Estimates, from a fitted model

For each compound: ML-estimated Debye θ [K]; ML-estimated bulk modulus [GPa]; ML-estimated shear modulus [GPa]
Co0.99Ag0.01Ge, 412, 161, 81
Mo4 Ni1 Sc9, 272, 87, 27.2
Bi1 I10 La3 S1, 123, 19.1, 9.2
Ce1 Ge1 Pt3, 213, 128, 52
Sr0.97Ba0.03CrO3, 552, 169, 92
ZrSb0.1N0.9 [Fm-3m], 501, 205, 136
In5 Pb1 S7, 217, 53, 21.9
Sm1 Te13 [Fm-3c], 159, 29.3, 16.0
WTaInV, 306, 184, 86
ScIrBi3, 163, 77, 26.6
Cr3 Nb2 O2 Sr2, 338, 106, 61
Eu3 Pd4 Si4, 241, 93, 39.2
Ho1.5Au0.5Pb0.951, 188, 73, 32.2
Al4 B1 Cr1 W1, 522, 164, 109
Hf3NiAg8, 238, 124, 45.3
Mg2 Pt3, 300, 160, 69